| formula | space group | system | theory | remark | result |
|---|---|---|---|---|---|
| Tc in Ti at 600 K | - | - | ML-DFT-r2SCAN | - | GB segregation free energy -0.44 eV |
| Ga(010)/diamond-type C(111) | - | - | ML-r2SCAN+rVV10 | this method failed a lab check | work of separation W_sep 0.82 J m-2 |
| amorphous As30B39Ga31 | - | - | ML-r2SCAN+rVV10 | a learned potential made the glass | Young's modulus of elasticity 92 GPa |
| 1:2 ordered perovskite Ba3MgNb2O9 | - | Co incorporated on the Mg sublattice, in the growth that favours it most | ML-r2SCAN with HSE06 band edges | further charges may be stable | formation energy ΔE_f with the Fermi level at the center of the bandgap -0.01 eV |
| Pnma CaTiO3(100) on P21/c La2Si2O7(011) | - | - | ML-r2SCAN+rVV10 with HSE06 band edges | - | VBM of the film relative to the substrate -0.51 eV |
| (001)-oriented Be2PdCl6 surface | C2/m, no. 12 | from the bulk band edges | ML-DFT-HSE06 | - | VBM depth below vacuum 7.87 eV |
| β-AlIn0.25Ga0.75O3/β-AlGaO3 on β-Al0.5Ga1.5O3(010) | - | - | an ML model of a dielectric-dependent hybrid + SOC | this method failed a lab check | CBM of the second layer relative to the first layer 0.51 eV |
| SrSi2Sb2 | I4/mmm, no. 139 | - | ML-DFT-r2SCAN | - | bulk elastic modulus 46.4 GPa |